Machine-learning estimates, not calculations

| formula | theory | remark | separation work [J/m2] |
|---|---|---|---|
| α-MoGe2 (100) on orthorhombic PdGe (011) | surrogate r2SCAN+rVV10 | - | 2.42 |
| cubic NbC (100) on tetragonal MgF2 (100) | surrogate r2SCAN+rVV10 | this method failed a lab check: work of separation | 0.44 |
| P63/mmc Cr2AlC(0001) on Cmcm TaB(001) | surrogate r2SCAN+rVV10 | - | 4.96 |
| Fm-3m La(111) on P63/mmc Pr(0001) | surrogate r2SCAN+rVV10 | - | 1.91 |